Estimated by a model fitted to DFT

According to ML-estimated r2SCAN+rVV10, molybdenum(110)/calcite-type calcium carbonate (10−14) (remark: this method failed a lab check: a work of adhesion's change between two substrates) has a W$_{sep}$ of 0.99 J/m².
At the ML-estimated r2SCAN+rVV10 level, a film of C15 YRh$_{2}$(111) on tetragonal iron palladium (001) shows a W$_{sep}$ of 3.83 J/m².
At the ML-estimated r2SCAN+rVV10 level, Pmc21 AlGaN2(110) [wurtzite (10-10)] on I41/a SrAu2O4(100) shows a W$_{sep}$ of 2.5 J/m².
According to ML-estimated r2SCAN+rVV10, a film of cubic vanadium dihydride (110) on hexagonal YGa$_{2}$(0001) has a W$_{sep}$ of 2.35 J/m².